These calculated values have been blurred a little, so none is exact.

For a substitutional Si dopant adjacent to a F interstitial ($\mathrm{Si_{Ge}}$–$\mathrm{F_{i}}$) in Ge, the approximate HSE06 pair binding energy (positive = bound) for neutral pair from neutral constituents is about -0.08 eV.
The table lists the approximate HSE06 pair binding energy (positive = bound) for neutral pair from neutral constituents for Hf on Al's site next to interstitial H in θ-Al2O3 (C2/m) as about 4.15 eV.
The approximate HSE06 data give the pair binding energy (positive = bound) for neutral pair from neutral constituents for Cu substituting for Zn adjacent to a Li interstitial ($\mathrm{Cu_{Zn}}$–$\mathrm{Li_{i}}$) in ZnO as about 1.3 eV.
Method: approximate HSE06; property: pair binding energy (positive = bound) for neutral pair from neutral constituents; structure: Ca on Ga's site next to Fe on Ga's site in β-Ga2O3 (C2/m); value: 0.1 eV.
For a system consisting of S substituting for O adjacent to a Zn monovacancy ($\mathrm{S_{O}}$–$\mathrm{V_{Zn}}$) in ZnO (remark: S_O–v_Zn can rearrange into a lower defect), the approximate HSE06 pair binding energy (positive = bound) for neutral pair from neutral constituents is about 2.34 eV.
According to approximate HSE06, the pair binding energy (positive = bound) for neutral pair from neutral constituents for C substituting for Al adjacent to Si substituting for Al ($\mathrm{C_{Al}}$–$\mathrm{Si_{Al}}$) in alpha-Al$_{2}$O$_{3}$ equals 3.71 eV.
The predicted pair binding energy (positive = bound) for neutral pair from neutral constituents for C on O's site next to Zr on Si's site in α-quartz SiO2 (P3221), using approximate HSE06, is -0.5 eV.
The short answer is that the approximate HSE06 pair binding energy (positive = bound) for neutral pair from neutral constituents for Ge substituting for Si adjacent to P substituting for Si ($\mathrm{Ge_{Si}}$–$\mathrm{P_{Si}}$) in alpha-quartz SiO$_{2}$ (P3$_{2}$21) is 0.7 eV.
Our approximate HSE06 estimate of the pair binding energy (positive = bound) for neutral pair from neutral constituents for N substituting for O adjacent to a H interstitial ($\mathrm{N_{O}}$–$\mathrm{H_{i}}$) in cubic Sc$_{2}$O$_{3}$ (Ia$\bar{3}$) is about 4.91 eV.
Approximate HSE06 pair binding energy (positive = bound) for neutral pair from neutral constituents for B substituting for Si adjacent to a Si monovacancy ($\mathrm{B_{Si}}$–$\mathrm{V_{Si}}$) in 4H-SiC (remark: B_Si–v_Si(0) can rearrange into a lower defect; B_Si–v_Si can rearrange into a lower defect; v_Si can rearrange into a lower defect): 1.15 eV.
The short answer is that the approximate HSE06 pair binding energy (positive = bound) for neutral pair from neutral constituents for Al substituting for Si adjacent to B substituting for Si ($\mathrm{Al_{Si}}$–$\mathrm{B_{Si}}$) in sinoite (Si$_{2}$N$_{2}$O) is 0.60 eV.
In the case of In substituting for Ga adjacent to Li substituting for Ga ($\mathrm{In_{Ga}}$–$\mathrm{Li_{Ga}}$) in GaN, the pair binding energy (positive = bound) for neutral pair from neutral constituents from approximate HSE06 is about 0.20 eV.
For the pair binding energy (positive = bound) for neutral pair from neutral constituents of Cl substituting for O adjacent to Cl substituting for O ($\mathrm{Cl_{O}}$–$\mathrm{Cl_{O}}$) in ZnO, approximate HSE06 yields about -0.34 eV.
Approximate HSE06 predicts the pair binding energy (positive = bound) for neutral pair from neutral constituents for Cl substituting for Se adjacent to Re substituting for W ($\mathrm{Cl_{Se}}$–$\mathrm{Re_{W}}$) in 2H-WSe$_{2}$ (P6$_{3}$/mmc) (remark: the donor level of Re_W is probably too deep) to be about 0.3 eV.
In the case of Cl on C's site next to a vacancy of Si in 4H-SiC (P63mc) (remark: v_Si can rearrange into a lower defect), the pair binding energy (positive = bound) for neutral pair from neutral constituents from approximate HSE06 is about 8.15 eV.
With approximate HSE06, the pair binding energy (positive = bound) for neutral pair from neutral constituents for P substituting for Te adjacent to a H interstitial ($\mathrm{P_{Te}}$–$\mathrm{H_{i}}$) in ZnTe is about 3.4 eV.
